# Predictions of a model fitted to DFT for known or invented materials (not calculations)

| Crystal | Symmetry | Method | Remark | Result |
|---|---|---|---|---|
| Ta₅As₄/BP(110) Schottky contact | - | ML-r2SCAN with HSE06 band edges | this method failed a lab check | n-type Schottky barrier 1.28 eV |
| cubic SiGe(110) deposited on tetragonal CuGaS₂(110) | - | ML-r2SCAN+rVV10 with HSE06 band edges | - | valence band offset of SiGe with respect to CuGaS₂ 1.14 eV |
| GeNb₃S₆ | P6₃/mcm, hexagonal | ML-DFT-r2SCAN | - | estimated electronic band gap 0.00 eV |
| amorphous Ga₁₁Ge₈S₂₆Se₅₅ | - | an ML model of a learned potential | - | density 3.66 g/cm^3 |